Machine-learning estimates, not calculations

Within estimated r2SCAN+rVV10, ThGe (100) (Fm-3m) on a CdS (10-10) (P63mc) substrate (remark: this method failed a lab check: work of separation) is found to have a work of separation of 1.1 J/m2. GaGeTe (0001) (R-3m) on a C (110) (Fd-3m) substrate was studied in estimated r2SCAN+rVV10, where its work of separation equals 0.7 J/m2. Ge (100) (Fd-3m) on a Sr3P4 (110) (Fdd2) substrate was studied in estimated r2SCAN+rVV10, where its work of separation equals 1.2 J/m2. Zr2InN (0001) (P63/mmc) on a Mg2Si (111) (Fm-3m) substrate was studied in estimated r2SCAN+rVV10 (remark: this method failed a lab check: work of separation), where its work of separation equals 2.1 J/m2. Within estimated r2SCAN+rVV10, NbGa3 (001) (I4/mmm) on an Y2C3 (100) (I-43d) substrate is found to have a work of separation of 2.1 J/m2. R-3 Mo3Te4(10-11) on P-31c Ti3O(10-10) was studied in estimated r2SCAN+rVV10, where its work of separation equals 2.2 J/m2. Within estimated r2SCAN+rVV10, Fd-3m HfMo2(111) on Pnma PtSi(100) is found to have a work of separation of 4.6 J/m2. Within estimated r2SCAN+rVV10, LaH2 (111) (Fm-3m) on a WC (10-11) (P-6m2) substrate is found to have a work of separation of 2.5 J/m2. Within estimated r2SCAN+rVV10, ScAs (100) (Fm-3m) on a Zr2Si (101) (I4/mcm) substrate is found to have a work of separation of 1.7 J/m2. CuAu3 (100) (Pm-3m) on a Ca2Ge (001) (Pnma) substrate was studied in estimated r2SCAN+rVV10 (remark: this method failed a lab check: work of separation), where its work of separation equals 2.3 J/m2. Si (110) (Fd-3m) on a ZrSe3 (101) (P21/m) substrate was studied in estimated r2SCAN+rVV10, where its work of separation equals 1 J/m2. Within estimated r2SCAN+rVV10, TiC (100) (Fm-3m) on an Ir2P (110) (Fm-3m) substrate is found to have a work of separation of 2.8 J/m2.